A fitted model's guesses for real and hypothetical materials (not simulated directly):

Crystal	Theory	Remark	Electron barrier [eV]
amorphous Al0.8Nd0.2O0.91N0.39 on monolayer MoTe2	ML-r2SCAN with hybrid band edges	a learned potential made the glass; this method failed a lab check; 4f levels left out	1.84
film of amorphous La0.8Zr0.2O1.6 on GaN	ML-r2SCAN with hybrid band edges	a learned potential made the glass; this method failed a lab check	1.75
amorphous Hf0.7Er0.3O1.85 on 4H-SiC	ML-r2SCAN with hybrid band edges	a learned potential made the glass; this method failed a lab check; 4f levels left out	0.68
amorphous Er0.6Sc0.4O1.5 on InAs	ML-r2SCAN with hybrid band edges	a learned potential made the glass; this method failed a lab check; 4f levels left out	3.31
film of amorphous Nb0.5Si0.5O1.37N0.59 on SiGe	ML-r2SCAN with hybrid band edges	a learned potential made the glass; this method failed a lab check	0.75
film of amorphous Ti3N4 on InGaAs2	ML-r2SCAN with hybrid band edges	a learned potential made the glass; this method failed a lab check	0.93
film of amorphous ZnO0.73N0.18 on GaN	ML-r2SCAN with hybrid band edges	a learned potential made the glass; this method failed a lab check	-0.78
film of amorphous Nb0.9Mg0.1O2.35 on GaN	ML-r2SCAN with hybrid band edges	a learned potential made the glass; this method failed a lab check	0.85
amorphous Nb0.7Si0.3S2.35 on GaN	ML-r2SCAN with hybrid band edges	a learned potential made the glass; this method failed a lab check	1.05
film of amorphous Al0.9Pr0.1O1.5 on InAs	ML-r2SCAN with hybrid band edges	a learned potential made the glass; this method failed a lab check; 4f levels left out	3.60
film of amorphous In0.8Sc0.2S1.5 on SiGe	ML-r2SCAN with hybrid band edges	a learned potential made the glass; this method failed a lab check	0.57
film of amorphous Sc0.6Ga0.4O1.5 on Ge	ML-r2SCAN with hybrid band edges	a learned potential made the glass; this method failed a lab check	1.99
amorphous Al0.6Si0.4O0.38N0.88 on monolayer MoSe2	ML-r2SCAN with hybrid band edges	a learned potential made the glass; this method failed a lab check	1.49
film of amorphous Ti2P2O9 on GaN	ML-r2SCAN with hybrid band edges	a learned potential made the glass; this method failed a lab check	1.57
amorphous Hf0.6Ti0.4O1.45N0.36 on 4H-SiC	ML-r2SCAN with hybrid band edges	a learned potential made the glass; this method failed a lab check	-0.33
film of amorphous Si0.7Ge0.3O2 on Ge7Sn	ML-r2SCAN with hybrid band edges	a learned potential made the glass; this method failed a lab check	3.58